Estimates, from a fitted model

# ML-estimated band gap [eV]; ML-estimated thermal conductivity [W/(m K)]; ML-estimated formation enthalpy [eV/atom]
tetragonal CuSeCoF [P4/nmm, no. 129]: 1.4 3.1 -1.0
KEuSiO4: 3.4 4.0 -3.1
Rb4PbI6: 3.2 0.38 -1.4
K3Cr2F3S12: 1.5 1.3 -1.1
Pb0.92Sr0.08Se: 0.36 1.2 -0.61
hexagonal EuAl(RhO3)2 [P63cm, no. 185]: 1.6 6.0 -2.2
SrZnTb2O5: 4.6 2.0 -3.3
KAlTe2: 2.7 1.2 -1.0